Estimated by a model fitted to DFT

Crystal; Method; Remark; Work of separation [J/m2]
hexagonal Ti2AlC(0001)/cubic GaAs(110) interface; ML-r²SCAN+rVV10; this method failed a lab check: work of separation; 3.02
P63/mmc Zr(0001) on I4/mcm W2B(001); ML-r²SCAN+rVV10; -; 5